Estimated by a model fitted to DFT

With estimated r2SCAN+rVV10, we obtain for C40-structured TaSi2(0001) covered by Cd(0001) (remark: this method has passed no lab check, and failed one on pairs that react) a reversible work per unit area to separate the interface into two free surfaces of 1.88 J m-2. With estimated r2SCAN+rVV10, we obtain for NiO(100) with a KLaS2(10-14) overlayer a work per unit area to separate the interface into two free surfaces of 0.77 J m-2. Calculations on Pt2B(0001) with a LaB6(111) overlayer with estimated r2SCAN+rVV10 yield a work per unit area to separate the interface into two free surfaces of 2.91 J m-2. With estimated r2SCAN+rVV10, we obtain for Th2N2Te(103) with a CaS(100) overlayer a work per unit area to separate the interface into two free surfaces of 0.88 J m-2. Calculations on ThOSe(001) with a TiGa3(001) overlayer with estimated r2SCAN+rVV10 (remark: this method failed a lab check: work of separation) yield a work per unit area to separate the interface into two free surfaces of 0.8 J m-2. Calculations on I4/mcm Cr5B3(001) on Fm-3m ThN(100) with estimated r2SCAN+rVV10 yield a work per unit area to separate the interface into two free surfaces of 4.05 J m-2. With estimated r2SCAN+rVV10, we obtain for cubic CuI(100) with a ZrAl3(001) overlayer (remark: this method failed a lab check: work of separation) a work per unit area to separate the interface into two free surfaces of 0.87 J m-2. Calculations on ZrTe5(010) with a Ni2Ge(100) overlayer with estimated r2SCAN+rVV10 yield a work per unit area to separate the interface into two free surfaces of 0.94 J m-2. With estimated r2SCAN+rVV10, we obtain for NiPS3(001) with a K3P(10-10) overlayer a work per unit area to separate the interface into two free surfaces of 0.6 J m-2. Calculations on GaAs(110) with a BaCu2O2(100) overlayer with estimated r2SCAN+rVV10 yield a work per unit area to separate the interface into two free surfaces of 0.73 J m-2. With estimated r2SCAN+rVV10, we obtain for BaBr2(001) with a Zn2PN3(100) overlayer a work per unit area to separate the interface into two free surfaces of 0.54 J m-2. Calculations on SrH2(001) with a FePt(001) overlayer with estimated r2SCAN+rVV10 (remark: this method failed a lab check: work of separation) yield a work per unit area to separate the interface into two free surfaces of 1.64 J m-2.